Machine-learning estimates, not calculations

P63/mmc NbSe2(0001) on Fm-3m CsH(100); estimated r²SCAN+rVV10 (remark: this method failed a lab check: work of separation); ideal work of separation (W_sep) 0.42 J/m²
cubic GaP(110) covered by cubic Ac(110); estimated r²SCAN+rVV10 (remark: this method failed a lab check: work of separation); ideal work of separation (W_sep) 1.98 J/m²
P63/mcm Ti5Si3(0001) on Pm-3n Cr3Si(111); estimated r²SCAN+rVV10; ideal work of separation (W_sep) 4.36 J/m²
cubic Al(100) covered by tetragonal Zr3Te(100); estimated r²SCAN+rVV10; ideal work of separation (W_sep) 2.65 J/m²
cubic InSb(110) covered by rhombohedral FeBO3(10-11); estimated r²SCAN+rVV10; ideal work of separation (W_sep) 0.65 J/m²
rhombohedral AlF3(10-14) covered by tetragonal CuAlTe2(110); estimated r²SCAN+rVV10; ideal work of separation (W_sep) 0.66 J/m²
cubic TmN(100) covered by trigonal La2O2S(0001); estimated r²SCAN+rVV10; ideal work of separation (W_sep) 0.91 J/m²
tetragonal Ca3BN3(110) covered by monoclinic As2Te3(001); estimated r²SCAN+rVV10; ideal work of separation (W_sep) 0.68 J/m²
Cmcm VB(111) on Pm-3m RuAl(100); estimated r²SCAN+rVV10; ideal work of separation (W_sep) 5.9 J/m²
Fm-3m Rh2P(110) on Pm-3m ErMg(110); estimated r²SCAN+rVV10; ideal work of separation (W_sep) 3.84 J/m²
orthorhombic V3B4(001) covered by orthorhombic CuSe2(010); estimated r²SCAN+rVV10; ideal work of separation (W_sep) 3.17 J/m²
tetragonal Hf3Te2(001) covered by rhombohedral Sb(0001); estimated r²SCAN+rVV10; ideal work of separation (W_sep) 0.32 J/m²
Fm-3m TiN(100) on Pm-3m YZn(110); estimated r²SCAN+rVV10; ideal work of separation (W_sep) 2.01 J/m²
orthorhombic GeS(001) covered by cubic YAg(110); estimated r²SCAN+rVV10 (remark: this method failed a lab check: work of separation); ideal work of separation (W_sep) 1.71 J/m²
R-3m NaInSe2(10-11) on P41212 TeO2(100); estimated r²SCAN+rVV10; ideal work of separation (W_sep) 0.63 J/m²
cubic HfO2(110) covered by cubic Cu3Au(100); estimated r²SCAN+rVV10 (remark: this method failed a lab check: work of separation); ideal work of separation (W_sep) 1.43 J/m²